Surrogate-model predictions

[surrogate r2SCAN+rVV10] P63/mmc ZrNi3(10-10) on Fd-3m LaNi2(100): work of separation = 3.57 J/m²
[surrogate r2SCAN+rVV10] PdCoO₂ (011̄2)/ScCl₃ (0001) stack (remark: this method failed a lab check: work of separation): work of separation = 0.37 J/m²
[surrogate r2SCAN+rVV10] Rh (100)/ZrTe (101̄0) stack: work of separation = 2.51 J/m²
[surrogate r2SCAN+rVV10] Ni₃Sn₄ (001)/Pd₃Te₂ (010) stack: work of separation = 2.01 J/m²
[surrogate r2SCAN+rVV10] YbSi₂ (112̄1)/RhSi (110) stack: work of separation = 2.42 J/m²
[surrogate r2SCAN+rVV10] Cr (110) on a rock salt-structured BaO (001) substrate (remark: this method failed a lab check: a work of adhesion's change between two substrates): work of separation = 1.03 J/m²
[surrogate r2SCAN+rVV10] V (110) on a monoclinic tungsten trioxide-structured WO₃ (1̄01) substrate (remark: this method failed a lab check: a work of adhesion's change between two substrates): work of separation = 2.25 J/m²
[surrogate r2SCAN+rVV10] Al (111)/Cu₃Al (001) stack: work of separation = 2.69 J/m²
[surrogate r2SCAN+rVV10] Be (0001)/FePt (001) stack: work of separation = 4.58 J/m²
[surrogate r2SCAN+rVV10] Fd-3m PrPt2(110) on I-4 Zr3Te(110): work of separation = 4.17 J/m²
[surrogate r2SCAN+rVV10] CuPd(110) on PbO(001) (litharge structure) (remark: this method failed a lab check: a work of adhesion's change between two substrates): work of separation = 1.14 J/m²
[surrogate r2SCAN+rVV10] YGe (010)/LiF (100) stack (remark: this method failed a lab check: work of separation): work of separation = 0.55 J/m²
[surrogate r2SCAN+rVV10] TbTe (100)/CoAl (100) stack: work of separation = 2.86 J/m²
[surrogate r2SCAN+rVV10] Sb(0001) on LaOCl(001) (matlockite structure) (remark: this method failed a lab check: a work of adhesion's change between two substrates): work of separation = 0.28 J/m²
[surrogate r2SCAN+rVV10] I4/mcm Mo2B(101) on Pm-3m TiRe(110): work of separation = 5.64 J/m²
[surrogate r2SCAN+rVV10] K₂S (110)/NbRuSb (110) stack: work of separation = 1.02 J/m²